Machine-learning estimates, not calculations

[estimated hybrid DFT (HSE06)] beta-Si3N4, Na_Si–Ta_Si (remark: shallow levels aren't counted): transition level above valence band (-1/-2) = 2.06 eV
[ML-estimated hybrid DFT (HSE06)] monoclinic ZrO2, Li_Zr–Sc_Zr: binding energy (positive if they attract) (Fermi level at mid-gap) = -0.44 eV
[ML-predicted hybrid DFT (HSE06)] rhombohedral perovskite AlLaO3, Y_La–Zr_Al: binding energy (positive if they attract) (Fermi level at mid-gap) = 0.11 eV
[ML-predicted hybrid DFT (HSE06)] tetragonal ZrSiO4 [#141], Al_Si–B_Zr: binding energy (positive if they attract) (Al_Si(0) + B_Zr(+1) → Al_Si–B_Zr(+1)) = 1.37 eV
[estimated hybrid DFT (HSE06)] cubic Sc2O3, N_O–Nb_Sc: binding energy (positive if they attract) (Fermi level at the conduction band's bottom) = 0.11 eV
[ML-hybrid DFT (HSE06)] m-HfO2, Ta_Hf–C_i (remark: shallow levels aren't counted): transition level above valence band (-2/-3) = 5.41 eV
[surrogate hybrid DFT (HSE06)] hexagonal BN, Al_B–Ca_B: binding energy (positive if they attract) (between neutral defects) = 0.72 eV
[surrogate hybrid DFT (HSE06)] α-quartz SiO2 [#154], Y_Si–V_Si: binding energy (positive if they attract) (Y_Si(0) + v_Si(0) → Y_Si–v_Si(0)) = 3.55 eV
[surrogate hybrid DFT (HSE06)] diamond-cubic Ge [#227], Te_Ge–V_Ge: binding energy (positive if they attract) (between neutral defects) = 3.06 eV
[ML-estimated hybrid DFT (HSE06)] 2H-WS2, Re_W–F_i (remark: shallow levels aren't counted): transition level below conduction band (0/-1) = 0.03 eV
[ML-estimated DFT (r2SCAN)] fluorite-type NiSi2, vacancy-assisted diffusion of substitutional In on Si sites: migration barrier = 1.92 eV
[estimated hybrid DFT (HSE06)] wurtzite AlN [#186], Ni_Al–O_N (remark: shallow levels aren't counted): transition level above valence band (0/-1) = 4.12 eV
[surrogate hybrid DFT (HSE06)] rutile GeO2 [#136], Ga_Ge–Sc_Ge: binding energy (positive if they attract) (Fermi level at mid-gap) = -0.41 eV
[surrogate DFT (r2SCAN)] SnO2 [P42/mnm], C migration by the vacancy mechanism, rutile, on Sn's site, paired with a vacancy of Sn, charge -4: migration barrier = 2.5 eV
[ML-hybrid DFT (HSE06)] monoclinic ordered Hf0.5Zr0.5O2 [#7], As_O–Cu_i, an ordered alloy: binding energy (positive if they attract) (As_O(-1) + Cu_i(-1) → As_O–Cu_i(-2)) = 0.69 eV
[ML-hybrid DFT (HSE06)] β-Ga2O3, Ba_Ga–Fe_Ga: binding energy (positive if they attract) (Fermi level at the host's own trapped hole's level) = 0.02 eV
[ML-estimated hybrid DFT (HSE06)] Si2N2O [Cmc21], As on Si's site next to a vacancy of N (remark: shallow levels aren't counted): transition level above valence band (+2/+1) = 1.6 eV
[ML-predicted hybrid DFT (HSE06)] wurtzite ZnO, C_O–F_i (remark: shallow levels aren't counted): transition level below conduction band (+3/+2) = 1.47 eV
[estimated hybrid DFT (HSE06)] 3C-SiC, vacancy-assisted diffusion of substitutional Fe on C sites, triply positive: migration barrier = 6.18 eV
[ML-estimated hybrid DFT (HSE06)] anatase (TiO2), Ni_Ti–S_O (remark: shallow levels aren't counted): transition level above valence band (+2/0) = 2.32 eV
[ML-predicted hybrid DFT (HSE06)] ordered zincblende In0.5Ga0.5As, Li diffusing interstitially, singly positive: migration barrier = 0.46 eV
[ML-estimated hybrid DFT (HSE06)] 2H-MoS2, B_Mo–F_S (remark: shallow levels aren't counted): transition level above valence band (-1/-2) = 0.6 eV
[estimated DFT (r2SCAN)] Si [Fd-3m], Ga migration by the vacancy mechanism, diamond-cubic, on Si's site, paired with a vacancy of Si, charge -2: migration barrier = 1.2 eV
[ML-estimated hybrid DFT (HSE06)] monoclinic ZnGaInO4 [#10], Na_In–O_i, an ordered alloy: binding energy (positive if they attract) (Na_In(+1) + O_i(+1) → Na_In–O_i(+2)) = 1.42 eV
[ML-estimated hybrid DFT (HSE06)] hafnon (HfSiO4), C_O–Se_O: binding energy (positive if they attract) (C_O(0) + Se_O(0) → C_O–Se_O(0)) = 1.45 eV
[estimated hybrid DFT (HSE06)] rocksalt MgO, Re_Mg–N_i (remark: shallow levels aren't counted): transition level above valence band (+5/+4) = 0.01 eV
[ML-predicted hybrid DFT (HSE06)] α-SnO [P4/nmm], Ge on Sn's site next to Zn on Sn's site: binding energy (positive if they attract) (Fermi level at mid-gap) = 0.06 eV
[ML-estimated hybrid DFT (HSE06)] wurtzite GaN, Cl_i–Cl_i (remark: shallow levels aren't counted): transition level above valence band (-1/-2) = 3.12 eV
[ML-estimated hybrid DFT (HSE06)] cubic Y2O3 [#206], In_Y–H_i: binding energy (positive if they attract) (between neutral defects) = 0.36 eV
[ML-estimated hybrid DFT (HSE06)] alpha-Al2O3 [#167], Ca_Al–Ta_Al (remark: shallow levels aren't counted): transition level above valence band (-2/-3) = 7.84 eV
[ML-predicted hybrid DFT (HSE06)] zincblende Si0.5Ge0.5 [#216], Ca_Ge–O_i, an ordered alloy (remark: shallow levels aren't counted): transition level above valence band (-1/-2) = 0.84 eV
[estimated hybrid DFT (HSE06)] cubic In2O3, Ca_In–Mo_In: binding energy (positive if they attract) (Fermi level at the host's own trapped hole's level) = 0.63 eV